Rough figures, taken from calculations and perturbed at random.

If approximate DFT (r2SCAN) is used for N on O's site next to interstitial H in rutile GeO2 (P42/mnm), the resulting metastable charge-state transition level (2+/+) referenced to the VBM is about -1.1 eV.
Result for an O self-interstitial paired with Ga at the Al position in α-Al₂O₃ (remark: some electrons of Ga_Al–O_i(-4) may be the host's own; Ga_Al–O_i(-4) may not be converged), approximate DFT (r2SCAN) level, metastable charge-state transition level (3-/4-) referenced to the VBM: about 6.84 eV.
Entry for S on O's site next to interstitial F in monoclinic HfO2 (P21/c) (remark: S_O–F_i can rearrange into a lower defect): approximate hybrid DFT (HSE06) metastable charge-state transition level (+/0) referenced to the VBM = 3.2 eV.
As for Y at the Hf position paired with Ta at the Hf position in o-HfO₂ (#29), the metastable charge-state transition level (-/2-) referenced to the VBM with approximate hybrid DFT (HSE06) comes out at 5.77 eV.
The table lists the approximate PBE0 metastable charge-state transition level (0/-) referenced to the VBM for Si on Al's site in θ-Al2O3 (C2/m) as 6.45 eV.
Method: approximate DFT (r2SCAN); property: metastable charge-state transition level (2+/+) referenced to the VBM; structure: Nb at the Hf position paired with N at the O position in monoclinic HfO₂ (#14); value: 0.95 eV.
Approximate DFT (r2SCAN) metastable charge-state transition level (3+/2+) referenced to the VBM for C at the O position paired with C at the O position in monoclinic HfO₂ (remark: a level of C_O–C_O may be missing): about 0.12 eV.
The approximate hybrid DFT (HSE06) metastable charge-state transition level (2+/+) referenced to the VBM for S on O's site next to interstitial Li in beta-Ga2O3 (C2/m) is about 0.61 eV.
Using approximate hybrid DFT (HSE06), we find that the metastable charge-state transition level (0/-) referenced to the VBM for N on O's site next to N on O's site in wurtzite ZnO (P63mc) is 1.24 eV.
